Surrogate-model predictions

1. I4₁22 CdAs₂(100) grown on P2₁ Te₂O₅(100): surrogate r2SCAN+rVV10 interface separation energy 1.83 J m⁻²
2. P6₃/mmc Be(0001) grown on I4̄2d CuGaSe₂(110): surrogate r2SCAN+rVV10 (remark: this method failed a lab check: work of separation) interface separation energy 0.9 J m⁻²
3. Pm-3m Cu3Au(100) on P63/mmc Ti2InN(0001): surrogate r2SCAN+rVV10 interface separation energy 4.55 J m⁻²
4. I4/mmm Y₂BiO₂(103) grown on P4/mbm Mo₃B₂(201): surrogate r2SCAN+rVV10 interface separation energy 1.98 J m⁻²
5. Fm3̄m BaO(100) grown on P4/nmm NdSF(001): surrogate r2SCAN+rVV10 interface separation energy 0.68 J m⁻²
6. Pnma Ru₂Si(010) grown on I4/m Zr₅Te₄(110): surrogate r2SCAN+rVV10 interface separation energy 2.04 J m⁻²
7. I4/mmm Hf₃Te₂(001) grown on P4₁32 Nb₃Al₂C(100): surrogate r2SCAN+rVV10 interface separation energy 1.27 J m⁻²
8. Pm3̄m YbIn(111) grown on Fd3̄m LaNi₂(111): surrogate r2SCAN+rVV10 interface separation energy 2.66 J m⁻²